ML-r²SCAN+rVV10 predicts that the Al(111)–W-ended W2B(001) interface (remark: this method failed a lab check) has an interface separation energy of 4.16 J/m². ML-r²SCAN+rVV10 with HSE06 band edges predicts that the CuZn(110)–corundum-type In2O3(0001) interface has a Schottky barrier Φn of -0.27 eV. ML-r²SCAN+rVV10 gives the Ir(100)–monolayer α-In2Se3 (tetrahedral In down) interface a work of separation without relaxation of 2.89 J/m². ML-r²SCAN gives hexagonal Ba2SiGeTe3O3 (P63mc) a modulus of rigidity (G) of 17.8 GPa. ML-r²SCAN gives 65HfO2–25TiO2–10SiO2 glass (mol%) (remark: a learned potential made the glass) a static relative permittivity of 18.8. ML-r²SCAN+rVV10 gives the NiSi2(111)–monolayer GaTe interface a work of separation without relaxation of 0.31 J/m². an ML model of the study of a defect (r²SCAN+rVV10, against HSE06's band edges) gives the point defect H_i in tetragonal ordered Cd0.5Zn0.5SnAs2 (I-4) (remark: further charges may be stable) a defect formation energy at mid-gap under the most favorable growth conditions of 1.29 eV. ML-RPBE gives the (110) face of orthorhombic Sr2Ir4Ge5 (Cmcm) a H adsorption energy (RPBE) of -0.71 eV.